Estimates for ideal, clean interfaces

{"compound": "anti-CdI2-type Ta2C(01−11) covered by TiAl(101)", "method": "surrogate r2SCAN+rVV10", "remark": "this method has passed no lab check, and failed one on pairs that react", "ideal work of separation (W_sep) [J/m²]": 3.86}
{"compound": "Ti-ended 211 MAX-type Ti2GaC(0001) covered by CuZn(110)", "method": "surrogate r2SCAN+rVV10", "remark": "this method has passed no lab check, and failed one on pairs that react", "ideal work of separation (W_sep) [J/m²]": 3.96}